{"compound": "Sc2GaO4", "space_group": "Pc", "system": "(001) surface", "method": "ML-r2SCAN meta-GGA", "VBM depth below vacuum [eV]": 5.5}
{"compound": "Sc2 Tl3", "space_group": "P3̄m1, No. 164", "method": "ML-r2SCAN, from the Fermi surface", "average plasma frequency ω_p [eV]": 3.7}
{"compound": "Be2 O1 S1", "space_group": "I4̄2d, No. 122", "method": "ML-r2SCAN meta-GGA", "m_e* [m₀]": 0.5}
{"compound": "Fe5 V6", "space_group": "Ibam, No. 72", "system": "vanadium diffusion via vacancies, path: the easiest", "method": "ML-r2SCAN on a learned potential's paths", "migration energy [eV]": 0.9}
{"compound": "CrB-structured YSi(010)/Zn(0001) interface", "method": "ML-r2SCAN+rVV10", "remark": "this method failed a lab check", "W_sep [J/m^2]": 1.8}
{"compound": "Pt3Sn on 4H-SiC(000-1)", "method": "ML-r2SCAN with HSE06 band edges", "remark": "this method failed a lab check", "electron injection barrier [eV]": 1.0}
{"compound": "Hf4Nb2Ga3Co2Sb3Pd4", "space_group": "P-1", "method": "ML-r2SCAN+rVV10, quasi-harmonic to first order", "r²SCAN orientation-averaged coefficient of linear thermal expansion at 300 K [10⁻⁶/K]": 8}
{"compound": "Ga1 Mg4 Ni1", "space_group": "Immm, No. 71", "system": "(011) surface", "method": "an ML model of the study of adsorption in HSE06 (starting from r2SCAN's structures)", "OH adsorption energy (HSE06) [eV]": -1.7}
{"compound": "glassy Se₀.₄₆Si₀.₂₄As₀.₁₆S₀.₁₄", "method": "ML-r2SCAN+D3", "remark": "a learned potential made the glass", "formation energy [eV per atom]": -0.3}
{"compound": "CaSc8Si15Ni3As11", "space_group": "P-4m2", "method": "ML-r2SCAN meta-GGA", "bulk modulus K [GPa]": 101}
{"compound": "Imma MgB7(001) on Fd-3m Si(100), fit 4", "method": "ML-r2SCAN+rVV10 with HSE06 band edges", "barrier height for holes going from MgB₇ to Si [eV]": -0.7}
{"compound": "Ra2La2Mn4F11", "space_group": "Cmmm", "method": "ML-r2SCAN+U", "remark": "without LO-TO splitting", "maximum zone-center phonon frequency (no LO-TO splitting) [cm⁻¹]": 386}
{"compound": "glassy silicon-carbon-hydrogen (18 at.% Si, 62 at.% C and 20 at.% H, density 2.321 g/cm³)", "method": "ML-r2SCAN+rVV10", "remark": "a learned potential made the glass", "formation energy [eV per atom]": 0.3}
{"compound": "Cd₀.₅₆₂₅Mg₀.₄₃₇₅Se₀.₆₈₇₅Te₀.₃₁₂₅–InP heterointerface, strained to InAs₀.₀₆₂₅P₀.₉₃₇₅ (001)", "method": "ML-HSE06+SOC", "remark": "this method failed a lab check", "barrier height for electrons going from Cd₀.₅₆₂₅Mg₀.₄₃₇₅Se₀.₆₈₇₅Te₀.₃₁₂₅ to InP [eV]": -0.3}
{"compound": "Mg1 O3 Ti1", "space_group": "R3c, No. 161", "system": "interstitial Cu (Cuᵢ)", "method": "ML-DD-RSH-CAM", "remark": "further charges may be stable", "acceptor ionization energy (0/-) [eV]": 5.8}
{"compound": "In2 O12 Rh3 Zn3", "space_group": "R3, No. 146", "method": "ML-r2SCAN meta-GGA", "predicted band gap E_g [eV]": 0.0}
{"compound": "Ag6 C1 O8 S1", "space_group": "I4₁/amd, No. 141", "system": "Ag/C site exchange, charge: 0", "method": "ML-r2SCAN meta-GGA", "ΔE for site exchange of a nearby atom pair [eV]": 5.3}
{"compound": "melt-quenched amorphous Fe₀.₄₈B₀.₃₂Co₀.₂", "method": "ML-r2SCAN meta-GGA", "remark": "a learned potential made the glass", "formation energy [eV per atom]": 0.0}
{"compound": "Gd1 K3 P2 S8", "space_group": "Pbca, No. 61", "system": "(001) surface, from the bulk band edges", "method": "ML-r2SCAN+rVV10", "VBM depth below vacuum [eV]": 5.0}
{"compound": "BaSi7N10", "space_group": "Pc", "system": "C on N's site, in the growth that favours it most", "method": "ML-r2SCAN with HSE06 band edges", "remark": "further charges may be stable", "formation energy with the Fermi level at midgap [eV]": 1.2}
{"compound": "Ga2 Po5", "space_group": "P2/m, No. 10", "method": "ML-r2SCAN+rVV10", "shear modulus [GPa]": 12}
{"compound": "ZrGe₂/AlGaN₂(101̄0)", "method": "ML-r2SCAN meta-GGA", "interfacial energy [J/m^2]": 0.9}
{"compound": "Ag12 B3 C3 Ca4 Ni6 Y2", "space_group": "Fm3̄m, No. 225", "method": "ML-r2SCAN meta-GGA", "predicted band gap E_g [eV]": 0.0}
{"compound": "Hf8 Mg1 Sc7 Sn8", "space_group": "Immm, No. 71", "method": "ML-r2SCAN meta-GGA", "intraband plasma frequency [eV]": 2.2}
{"compound": "UTiNi2H6", "space_group": "Amm2", "method": "ML-r2SCAN meta-GGA", "shear modulus [GPa]": 61}
{"compound": "Sr2La2O5", "space_group": "Cmce", "system": "(201) surface", "method": "ML-r2SCAN+rVV10", "surface formation energy [J/m^2]": 1.1}
{"compound": "C(111) (diamond type)/CuPd(110) interface", "method": "ML-r2SCAN+rVV10 with HSE06 band edges", "electron injection barrier [eV]": 3.9}
{"compound": "Al3Sc(111) on Ti-ended CaTiO3(010) (orthorhombic perovskite structure)", "method": "ML-r2SCAN+rVV10 with HSE06 band edges", "electron injection barrier [eV]": 0.2}
{"compound": "Be₅Au/Si(100), with interfacial Zn", "method": "ML-r2SCAN with HSE06 band edges", "remark": "this method failed a lab check", "electron injection barrier [eV]": 0.5}
{"compound": "NiAs₂/F-terminated diamond(100)", "method": "ML-r2SCAN meta-GGA", "interfacial energy [J/m^2]": -2.9}
{"compound": "Mo2 Ni1 P3", "space_group": "P6₃/mmc, No. 194", "method": "ML-r2SCAN meta-GGA", "intraband plasma frequency [eV]": 3.3}
{"compound": "Cu2ScAlO4", "space_group": "C2/m", "method": "ML-r2SCANh", "high-frequency relative permittivity": 4.8}